Estimates, from a fitted model

The ML-estimated atomic volume of Mo$_3$Bi$_3$C$_3$H$_6$O$_{14}$ (P2$_1$, No. 4) is of order 12.3 Å³.
Datasheet — TaH2P2C
ML-estimated Debye temperature ........ 1127 kelvins
In what follows, the ML-estimated bandgap of Y$_{0.5}$Lu$_{1.5}$O$_3$ is taken as 5.1 eV.
Similarly, the ML-estimated lattice constant a of Ba3CaCl8 (I4/mmm) is 8.14 Angstrom.
Hi all, just a reminder that the ML-estimated melting point of BaZn6In2P4O20 is 1549 K.
Near room temperature, the ML-estimated fundamental gap of Sr2ZnTe0.75Se0.25O6 is 3.87 eV.
Datasheet — CsEu$_3$SiCl$_3$O$_4$
ML-estimated static dielectric constant ........ 9.5
As a reference point, Sb2S5 (Pmmm) has an ML-estimated heat conductivity of 2.51 W m⁻¹ K⁻¹.
Just to confirm, the room-temperature ML-estimated Young's modulus of Hf2V2C3 (space group C2/m) is 391 GPa.
Pr$_2$ZnO$_4$? ML-estimated bulk modulus is 122 GPa.
KYCr$_2$O$_8$ (room temperature) — ML-estimated highest Raman-active frequency: 963 cm⁻¹
The room-temperature ML-estimated index of refraction of K$_2$MgAlF$_7$ is 1.40.